* C6H6O4 (P21/m): ML-r2SCAN+U shear elastic modulus 8 GPa
* single-layer MoTe2 supported on Ag (100): ML-r2SCAN+rVV10 with HSE06 band edges (remark: this method failed a lab check) n-type Schottky barrier height 0.5 eV